SiSeTe (P2_1/c), Sc at the Si position (Sc_Si); an ML model of the study of a defect (r2SCAN+rVV10, against HSE06's band edges) (remark: further charges may be stable); ΔEf of the defect at midgap under optimal growth conditions for its formation 1.28 eV
Sr2Ti3O8 (C2/m), H interstitial (H_i), at the defect's most favorable μ limit; ML-r2SCAN with HSE06 band edges (remark: further charges may be stable); energy of defect formation with the Fermi level at the gap centre -0.14 eV
SrCa(CO3)2 (Pmc21), La on Ca's site, in the growth that favours it most; ML-r2SCAN with HSE06 band edges (remark: further charges may be stable); energy of defect formation with the Fermi level at the gap centre 0.38 eV
C22H24Cd2N6O14 (P-1), Be interstitial (Be_i); an ML model of the study of a defect (r2SCAN, against HSE06's band edges) (remark: further charges may be stable); ΔEf of the defect at midgap under optimal growth conditions for its formation 2.80 eV
AcWO4Cl (C2/m), vacant Cl site (Va_Cl); an ML model of the study of a defect (r2SCAN, against HSE06's band edges) (remark: further charges may be stable); ΔEf of the defect at midgap under optimal growth conditions for its formation 0.14 eV
Cd2SSe (I-42d), F at the S position (F_S), at the defect's most favorable μ limit; ML-r2SCAN+rVV10 with HSE06 band edges (remark: further charges may be stable); energy of defect formation with the Fermi level at the gap centre 0.49 eV
Ca4O(PO4)2 (P21/c), O vacancy, in the growth that favours it most; ML-r2SCAN with HSE06 band edges (remark: further charges may be stable); energy of defect formation with the Fermi level at the gap centre 0.83 eV
Ga5Sb3S3 (Pmm2), S-on-Sb antisite (S_Sb), at the defect's most favorable μ limit; ML-r2SCAN with HSE06 band edges (remark: further charges may be stable); energy of defect formation with the Fermi level at the gap centre 0.64 eV